Machine-learning estimates, not calculations

| Compound | Space group | Case | Theory | Remark | Result |
|---|---|---|---|---|---|
| bixbyite Sc2O3 | #206 | tin diffusing interstitially, 4+ charge state | estimated HSE06 | - | migration barrier 2.21 eV |
| diamond cubic Si | Fd-3m | Ag on Si's site next to Bi on Si's site | ML-estimated HSE06 | - | binding energy (energy released on pairing) for (Ag_Si-Bi_Si)^0 formed from Ag_Si^- + Bi_Si^+ 0.84 eV |
| zinc-blende GaAs | F-43m | K on Ga's site next to La on Ga's site | surrogate HSE06 | - | binding energy (energy released on pairing) for (K_Ga-La_Ga)^- formed from K_Ga^- + La_Ga^0 0.16 eV |
| beta-Si3N4 | #176 | As_Si–C_N center | ML-estimated HSE06 | shallow levels aren't counted | trap level Et − Ev (2+/+) 0.32 eV |
| monoclinic ZrO2 | #14 | Ti_Zr–Ti_Zr center | ML-HSE06 | - | binding energy (energy released on pairing) for (Ti_Zr-Ti_Zr)^2- formed from Ti_Zr^- + Ti_Zr^- -0.11 eV |
| HfZrO4 | #7 | Ca_Hf–N_O center, ordered alloy structure | ML-predicted HSE06 | - | binding energy (energy released on pairing) for (Ca_Hf-N_O)^2+ formed from Ca_Hf^2- + N_O^4+ 2.16 eV |
| cubic In2O3 | - | oxygen vacancy next to the vanadium interstitial | ML-estimated HSE06 | - | binding energy (energy released on pairing) for (V_O-vanadium_i)^4+ formed from V_O^2+ + vanadium_i^2+ -1.06 eV |
| rutile GeO2 | #136 | Li_Ge–Mg_Ge center | estimated HSE06 | shallow levels aren't counted | trap level Et − Ev (+/0) 0.51 eV |